At the ML-hybrid DFT (HSE06) level, NiSbSe₄ (space group P2/m) shows an estimated band-gap energy of 0.00 eV. At the ML-hybrid DFT (HSE06) level, Ca₂F₄MoO₃ (space group Cc) shows an estimated band-gap energy of 4.86 eV. At the ML-DD-r2SCANH level, CrO₆₄Si₃₁ (space group C2) shows an estimated band-gap energy of 6.75 eV. According to ML-hybrid DFT (HSE06), MgZn2BeTe4 (space group Pc) has an estimated band-gap energy of 2.86 eV. According to ML-hybrid DFT (HSE06), S₈Te₉ (space group P1) has an estimated band-gap energy of 1.34 eV. At the ML-hybrid DFT (HSE06) level, ordered TlIn₀.₅Al₀.₅F₃ (space group R3̄) shows an estimated band-gap energy of 3.68 eV. According to ML-hybrid DFT (HSE06), AsBeK₄P (space group R3m) has an estimated band-gap energy of 1.62 eV. At the ML-hybrid DFT (HSE06) level, Er8Mn7O24 (space group P-1) (remark: 4f levels left out) shows an estimated band-gap energy of 1.02 eV. According to an ML model of an optimally tuned hybrid with spin-orbit coupling, Ag12SnTe7 (space group R-3) has an estimated band-gap energy of 0.50 eV. According to ML-QSGW, Al₅As₃S₃ (space group Pmm2) has an estimated band-gap energy of 3.26 eV. According to ML-DD-r2SCANH with spin-orbit coupling, SrGeTe2 (space group R-3m) has an estimated band-gap energy of 1.74 eV. According to ML-hybrid DFT (HSE06), ordered Ba₀.₅Sr₀.₅GdO₂F (space group P1) has an estimated band-gap energy of 5.26 eV. At the ML-hybrid DFT (HSE06) level, GeMgNiO₄ (space group Imma) shows an estimated band-gap energy of 3.90 eV. According to ML-hybrid DFT (HSE06), CuF₅O₂ (space group Immm) has an estimated band-gap energy of 0.80 eV. According to ML-hybrid DFT (HSE06), SrCu2S2 (space group I41/amd) has an estimated band-gap energy of 2.87 eV. At the ML-hybrid DFT (HSE06) level, Fr₂Ga₉K (space group I4̄m2) shows an estimated band-gap energy of 0.46 eV. At the ML-hybrid DFT (HSE06) level, B₆H₂₄LaY (space group Fm3̄) shows an estimated band-gap energy of 5.88 eV. According to ML-hybrid DFT (HSE06), NiPt₂ (space group Cm) has an estimated band-gap energy of 0.00 eV. According to ML-hybrid DFT (HSE06), RhSeCl (space group C2/m) has an estimated band-gap energy of 1.96 eV. According to ML-hybrid DFT (HSE06), BrK₂ORb (space group P4/mmm) has an estimated band-gap energy of 1.89 eV. At the ML-HSE06+D3 level, ZnGaTiN3 (space group Cc) shows an estimated band-gap energy of 3.72 eV. According to ML-hybrid DFT (HSE06), Cl₅Fr₂Mn (space group I4mm) has an estimated band-gap energy of 2.08 eV. According to ML-hybrid DFT (HSE06), La2Sn2O7 (space group Fd-3m) has an estimated band-gap energy of 4.41 eV. At the ML-hybrid DFT (HSE06) level, Cs₁₁O₁₇Sb₃Ti₂ (space group Pm) shows an estimated band-gap energy of 4.09 eV.